A fitted model's guesses

compound & space group & system & method & surface energy per unit area [J m⁻²] \\
\hline
Mg$_{4}$Cd$_{3}$O$_{2}$S$_{5}$ & I$\bar{4}$m2, No. 119 & (001) surface plane & ML-DFT-r2SCAN & 0.67 \\